HoPdIn5 (P4/mmm) by ML-r2SCAN → transverse speed of sound 1.8 km/s